Machine-learning estimates, not calculations

HfO2 (Pca21), W_Hf-Co_i pair | estimated HSE06 (remark: shallow levels aren't counted) | -5/-6 ionization level above the VBM 5.99 eV